Calculated results with some random noise added

crystal	symmetry	system	functional	remark	result
monoclinic HfO2	-	Sr_Hf-Nb_Hf pair	approximate DFT-HSE06	-	(2-/-) thermodynamic transition level above the valence band edge 4 eV
wurtzite GaN	P63mc	In on Ga's site next to Mn on Ga's site	approximate DFT-HSE06	-	acceptor ionization energy (-/0) 1.92 eV
corundum (Al2O3)	-	N_O-C_O pair	approximate DFT-HSE06	-	(2-/-) thermodynamic transition level above the valence band edge 5.19 eV
quartz (O2Si)	P3_221	Cu_i-C_Si pair	approximate DFT-HSE06	C_Si–Cu_i can rearrange into a lower defect	(0/+) thermodynamic transition level above the valence band edge 5.33 eV
4H-CSi	-	Ga_Si-Cl_C pair	approximate DFT-HSE06	-	(2-/-) thermodynamic transition level above the valence band edge 3 eV